# Learned estimates of DFT results (not first-principles results)

| crystal | symmetry | theory | result |
|---|---|---|---|
| ZrSc7SiAuN2 | I4/mmm | ML-r2SCAN | interband ε2 (3 eV) 11 |
| KAgThTe3 | Cmcm | ML-r2SCAN+rVV10 | hole density of states mass 1.4 m_e |